Machine-learning estimates for possibly hypothetical materials (not calculations)

monoclinic Sr2ThSn2IrPt4 in P21/m, monoclinic was studied in ML-DFT-PBEsol, where its bulk resistivity at room temperature equals 41.6 uOhm cm.
Ga(010) on LaScO3(010) (orthorhombic perovskite structure) was studied in ML-r²SCAN+rVV10 (remark: this method failed a lab check), where its reversible work per unit area to separate the interface into two free surfaces equals 1.34 J/m^2.
Within ML-DFT-r2SCAN, the (301) surface of tetragonal TlSr2NbO6 (thallium strontium niobium oxide) in I4/m, tetragonal is found to have a surface energy of 1.08 J/m^2.
tetragonal Sr3Ca(O2)4 in P4/mmm, tetragonal was studied in ML-DFT-r2SCAN, where its effective hole mass equals 2.39 mₑ.
Within an ML model of a dielectric-dependent hybrid+SOC, NaSbO3/YSc0.25Al0.75O3 on a (001) SrTiO3 substrate (remark: this method failed a lab check) is found to have a valence band offset Ev(first layer) − Ev(second layer) of -0.68 eV.
a hexagonal YIn3GeV(10-12) slab in P6/mmm, hexagonal was studied in ML-DFT-r2SCAN, where its work function φ equals 3.99 eV.
AlSb/InAs0.75Sb0.25 on AlP0.3125Sb0.6875(001) was studied in ML-HSE06+SOC (remark: this method failed a lab check), where its valence band offset Ev(first layer) − Ev(second layer) equals -0.05 eV.
palladium in gold at 400 K was studied in ML-DFT-r2SCAN, where its free energy of solute segregation to grain boundaries equals -0.05 eV.